Task: estimate the ML-r²SCAN+rVV10 result for a-Nb0.31Si0.54O0.15 (2.184 g/cm3) (remark: a learned potential made the glass).
Answer: tensile modulus 130 GPa

Q: What does ML-r²SCAN+U give for Ba12Ir3MnO24Si2 (P6_3/mmc, No. 194)?
A: The compression modulus is 91 GPa.